Surrogate-model predictions

surrogate r²SCAN+rVV10 gives monoclinic Ni3Sn4(20-1)/tetragonal BaTe2(112) (remark: this method failed a lab check: work of separation) a work of separation of 1.01 J m-2. surrogate r²SCAN+rVV10 gives P-6m2 MoP(0001) on P63/mmc Re(10-10) a work of separation of 5.75 J m-2. surrogate r²SCAN+rVV10 predicts that SiC(110) [F-43m]/orthorhombic LaOS(201) has a work of separation of 1.84 J m-2. surrogate r²SCAN+rVV10 predicts that Pm-3m BaMoO3(111) on P63/mmc NiSb(10-10) has a work of separation of 1.62 J m-2. surrogate r²SCAN+rVV10 predicts that P42/mnm RuO2(101) on Fm-3m SrSe(100) (remark: this method failed a lab check: work of separation) has a work of separation of 1.06 J m-2. surrogate r²SCAN+rVV10 gives perovskite GdGaO3(100)/cubic GeTe(110) a work of separation of 0.51 J m-2. surrogate r²SCAN+rVV10 predicts that wurtzite CuI(10-10)/monoclinic CuNbO3(110) has a work of separation of 0.45 J m-2. surrogate r²SCAN+rVV10 predicts that Zn(0001) on Mo5Si3(101) (W5Si3 structure) (remark: this method has passed no lab check, and failed one on pairs that react) has a work of separation of 2.76 J m-2. surrogate r²SCAN+rVV10 predicts that marcasite-type NiSb2(010)/columbite CaNb2O6(010) (remark: this method failed a lab check: work of separation) has a work of separation of 0.47 J m-2. surrogate r²SCAN+rVV10 gives hexagonal Co(0001)/monoclinic YNbO4(010) (remark: this method failed a lab check: work of separation) a work of separation of 0.93 J m-2. surrogate r²SCAN+rVV10 gives CsCl-type NdZn(100)/cubic Ge(100) (remark: this method failed a lab check: work of separation) a work of separation of 2.58 J m-2. surrogate r²SCAN+rVV10 gives fcc Cu(110)/orthorhombic BaZnOS(110) (remark: this method failed a lab check: work of separation) a work of separation of 1.66 J m-2. surrogate r²SCAN+rVV10 gives monoclinic TaSe3(001)/cubic MgAg(110) a work of separation of 1.2 J m-2. surrogate r²SCAN+rVV10 gives tetragonal Mo5Si3(110)/orthorhombic InBr(010) (remark: this method failed a lab check: work of separation) a work of separation of 1.5 J m-2. surrogate r²SCAN+rVV10 gives bcc Mo(100)/cubic LaSn3(100) a work of separation of 3.2 J m-2. surrogate r²SCAN+rVV10 predicts that orthorhombic Nb2C(011)/chalcopyrite MgGeAs2(100) (remark: this method failed a lab check: work of separation) has a work of separation of 2.63 J m-2.